ML estimates

MgV$_{3}$O$_{8}$ (space group Cm, No. 8) | ML-HSE06 | electronic permittivity: 5.19
CaWO4 (space group P2/c) | ML-r²SCAN (remark: without LO-TO splitting) | highest zone-center phonon: 919 cm⁻¹
SnOS (space group Ima2, No. 46) | ML-r2SCAN+rVV10 (remark: without LO-TO splitting) | highest zone-center phonon: 644 cm⁻¹
Ir (space group Fm-3m), dilute S solute | ML-r²SCAN | heat of solution from its element: 2.83 eV
NiPd$_{2}$Sn$_{4}$ (space group R$\bar{3}$m, No. 166) | ML-r²SCAN | formation energy: -0.33 eV per atom
Ba2ZrSnO6 (space group Fm-3m) | ML-r2SCAN+rVV10 | mean lattice thermal conductivity with one isotope of each element at 300 K by the Boltzmann equation in r2SCAN: 9.0 W/(m K)
glassy Al/Zr-doped HfO$_{2}$ (17 cation % Al and 7 cation % Zr) | ML-r2SCAN+rVV10 (remark: a learned potential made the glass) | density: 8.43 g/cm³
Al$_{2}$InGaCu$_{4}$S$_{8}$ (space group P$\bar{1}$, No. 2), substitutional fluorine on the sulfur site, in the growth environment that most promotes this defect | ML-r2SCAN with HSE06 band edges (remark: further charges may be stable) | formation energy with Fermi level in mid gap: 1.65 eV
TaIr$_{2}$Pd$_{2}$ (space group R$\bar{3}$m, No. 166) | ML-r²SCAN | formation energy: -0.38 eV per atom
amorphous Si43Ti40Sr17 oxide | an ML model of a learned potential | density: 3.36 g/cm³
Cd$_{6}$SnSe$_{4}$S$_{4}$ (space group P$\bar{4}$2m, No. 111) | ML-r2SCAN+rVV10 | predicted band gap: 1.00 eV
In0.375Al0.625P/Cd0.5625Mg0.4375S0.0625Se0.9375 on GaAs0.75P0.25(001) | ML-HSE06 + SOC (remark: this method failed a lab check) | hole barrier from the first layer into the second: 0.29 eV
Pd$_{5}$In$_{3}$/ZnO(10$\bar{1}$0) | ML-r²SCAN | interface energy: 1.14 J/m²
Li$_{4}$Sc$_{3}$Zr$_{7}$Rh$_{8}$Tc$_{3}$Sn$_{6}$Sb$_{4}$ (space group Cm, No. 8) | ML-r²SCAN | electronic permittivity by r2SCAN: 19.4
amorphous Si66Al18La16 oxide | ML-r²SCAN (remark: a learned potential made the glass) | static dielectric constant: 7.17
glassy Si$_{34.2}$Mg$_{1.1}$O$_{55}$N$_{9.7}$ | ML-r²SCAN (remark: a learned potential made the glass) | formation energy: -2.57 eV/atom
Rh2Sn3 (space group P63/mmc), (11-23) surface | ML-r²SCAN | work function: 4.42 eV
Ta$_{4}$Si$_{3}$W$_{7}$O$_{37}$ (110) (space group I$\bar{4}$2d, No. 122) | ML-r²SCAN | ionization energy: 8.32 eV
Pb impurity in Ru at T = 500 K | ML-r²SCAN | free energy of segregation to grain boundaries: -1.02 eV
crystalline RuAlN2 on amorphous ZrO2 | ML-r²SCAN (remark: a learned potential made the glass) | unrelaxed work of separation: 2.67 J/m²
glassy antimony-tellurium-selenium (6 at.% Sb, 42 at.% Te and 52 at.% Se) | ML-r2SCAN with HSE06's shift (remark: a learned potential made the glass; this method failed a lab check) | predicted Tauc gap: 0.72 eV
SrGaTaO$_{5}$ (space group C2/c, No. 15), substitutional iron on the tantalum site | ML-HSE06 (remark: further charges may be stable) | transition level above valence band (+1/0): 0.63 eV
VP/GaP(001) | ML-r2SCAN with HSE06 band edges (remark: this method failed a lab check) | electron barrier: 1.24 eV
HoRu2Si2 (space group I4/mmm) | ML-r²SCAN | bulk modulus: 164 GPa